Estimates for ideal, clean interfaces

* R3m InSe(0001) on Immm Rb2PtS2(001): surrogate r²SCAN+rVV10 interfacial work of separation 0.32 J m⁻²
* Sm(0001) on a c-BN(110) substrate: surrogate r²SCAN+rVV10 (remark: this method failed a lab check: work of separation) interfacial work of separation 1.91 J m⁻²
* LuPd(100) on a Be(0001) substrate: surrogate r²SCAN+rVV10 interfacial work of separation 3.16 J m⁻²
* As(0001) on a NbIr₃(111) substrate: surrogate r²SCAN+rVV10 interfacial work of separation 2.18 J m⁻²
* I4/m Nb4N5(001) on I4/mmm Ba2PbO4(001): surrogate r²SCAN+rVV10 (remark: this method failed a lab check: work of separation) interfacial work of separation 2.29 J m⁻²
* Zr₅Ge₃(0001) on a Cs₂Se₃(110) substrate: surrogate r²SCAN+rVV10 (remark: this method failed a lab check: work of separation) interfacial work of separation 2.18 J m⁻²
* Ir(110) on a RuB₂(100) substrate: surrogate r²SCAN+rVV10 interfacial work of separation 4.6 J m⁻²
* Al₃Sc(111)/SrF₂(110) stack: surrogate r²SCAN+rVV10 (remark: this method failed a lab check: a work of adhesion's change between two substrates) interfacial work of separation 0.5 J m⁻²
* NiAs(101̄0) on a PtSe₂(0001) substrate: surrogate r²SCAN+rVV10 interfacial work of separation 0.39 J m⁻²
* Fm-3m PbS(110) on F-43m GaAs(110): surrogate r²SCAN+rVV10 interfacial work of separation 0.9 J m⁻²
* Ga(100) on a Bi₂O₂Te(101) substrate: surrogate r²SCAN+rVV10 (remark: this method failed a lab check: work of separation) interfacial work of separation 0.71 J m⁻²
* Nb₃Pt(100) on a cubic C(100) substrate: surrogate r²SCAN+rVV10 (remark: this method failed a lab check: work of separation) interfacial work of separation 5.19 J m⁻²
* Hf(0001) on Al-ended V2AlC(0001) (211 MAX structure): surrogate r²SCAN+rVV10 (remark: this method has passed no lab check, and failed one on pairs that react) interfacial work of separation 3.57 J m⁻²
* Fm-3m MgO(100) on Pnnm OsSb2(101): surrogate r²SCAN+rVV10 interfacial work of separation 0.64 J m⁻²
* ZrGe₂(010) on a LaPt₂(110) substrate: surrogate r²SCAN+rVV10 interfacial work of separation 2.82 J m⁻²
* Ag(110) on a KBr(110) substrate: surrogate r²SCAN+rVV10 (remark: this method failed a lab check: work of separation) interfacial work of separation 0.44 J m⁻²
* YCu₅(101̄0) on a BaPd(010) substrate: surrogate r²SCAN+rVV10 interfacial work of separation 1.5 J m⁻²
* TaS₃(101̄) on a CdCl₂(0001) substrate: surrogate r²SCAN+rVV10 (remark: this method failed a lab check: work of separation) interfacial work of separation 0.17 J m⁻²
* Pm-3m BaZrO3(100) on Fm-3m PbSe(100): surrogate r²SCAN+rVV10 interfacial work of separation 1.11 J m⁻²
* PtSi(011) on a Ru₂B₃(101̄2) substrate: surrogate r²SCAN+rVV10 interfacial work of separation 3.17 J m⁻²
* WC(101̄0) on a PdCoO₂(0001) substrate: surrogate r²SCAN+rVV10 interfacial work of separation 5.14 J m⁻²
* ScB₁₂(111) on a BaMg₂P₂(0001) substrate: surrogate r²SCAN+rVV10 (remark: this method failed a lab check: work of separation) interfacial work of separation 1.63 J m⁻²
* P-31c Ti6O(10-10) on Pnma Sr2Ge(100): surrogate r²SCAN+rVV10 (remark: this method failed a lab check: work of separation) interfacial work of separation 1.79 J m⁻²
* Pm-3m NdCd(110) on Pnnm RuAs2(010): surrogate r²SCAN+rVV10 (remark: this method failed a lab check: work of separation) interfacial work of separation 2.25 J m⁻²